Estimates, from a fitted model

For each compound: ML-estimated phonon thermal conductivity [W/mK]; ML-estimated thermal conductivity [W/m·K]; ML-estimated microhardness [gigapascals]; ML-estimated heat of formation [eV per atom]
InCuSe₀.₅₇S₁.₄₃: 5.2, 3.73, 2.5, -0.59
platinum iron selenide Pt₁.₆Fe₀.₄Se₃: 8.4, 2.28, 2.0, -0.34
CaCd2GaSb2P: 1.18, 1.39, 2.7, -0.44
copper palladium sulfide CuPdS₂: 6.0, 5.1, 2.3, -0.33
SrTeO₂: 2.64, 2.66, 3.7, -2.1
Ta0.7695CoSbS0.0405 (F-43m): 2.71, 3.35, 7.6, -0.32
TiAuPb intermetallic: 3.36, 1.96, 2.5, -0.23
RbPrTeS: 1.77, 1.53, 1.7, -1.9
CsMgSb: 1.83, 2.25, 1.8, -0.69
niobium sulfide Nb₃S₄: 6.3, 3.27, 5.9, -1.2
Si₂SeS₃: 5.7, 4.70, 1.7, -0.79
Ge₀.₂₅Te₀.₇₅P₂Ru: 7.0, 6.4, 9, -0.45
tantalum niobium cobalt antimonide Ta₀.₇₆₉₅Nb₀.₀₄₀₅CoSb: 2.93, 3.71, 7.6, -0.31
Ga₀.₈Cd₀.₀₉Te₀.₂Sb₀.₉₁: 4.03, 3.28, 3.5, -0.23
CeNiAl₃ intermetallic (I4mm): 6.4, 15.4, 5.6, -0.60
barium yttrium scandium sulfide Ba₂YScS₅: 1.69, 1.11, 3.2, -2.4
PrInAg intermetallic: 2.23, 10.4, 2.9, -0.48
zinc cadmium phosphide Zn₀.₈Cd₂.₂P₂: 1.49, 1.98, 2.4, -0.25
lithium cadmium sulfide LiCdS₂: 3.64, 3.88, 1.4, -1.0
barium gallium arsenide Ba₅Ga₂As₆: 0.97, 0.95, 3.0, -1.1
GeSbSe3: 1.07, 1.03, 1.3, -0.29
Cu₀.₀₁Bi₂S₀.₁Te₂.₉: 0.79, 1.08, 0.9, -0.17
DyTmBi intermetallic: 3.02, 9.9, 1.8, -0.8
Sr₀.₀₆Eu₀.₉₄Mg₂Bi₂ intermetallic: 3.50, 3.59, 2.0, -0.71